Estimated by a model fitted to DFT

According to ML-estimated HSE06, C on Si's site next to Pt on Si's site in 4H-SiC (remark: shallow levels aren't counted) has a -2/-3 level below the conduction band minimum of 0.11 eV.
According to ML-HSE06, Ni on Al's site next to interstitial Fe in alpha-Al2O3 (R-3c) (remark: shallow levels aren't counted) has a transition level below conduction band (+2/+1) of 6.28 eV.